Surrogate-model predictions

When Li on Si's site next to Y on Si's site in beta-Si3N4 (P63/m) is calculated with ML-estimated hybrid DFT (HSE06), the binding energy (positive if they attract) (Li_Si(0) + Y_Si(-1) → Li_Si–Y_Si(-1)) is 1.47 eV.
We ran estimated hybrid DFT (HSE06) on a pair made of tellurium on the oxygen site and nitrogen on the oxygen site in ZnO (zinc(II) oxide) and found that its binding energy (positive if they attract) (Fermi level at mid-gap) is 0.39 eV.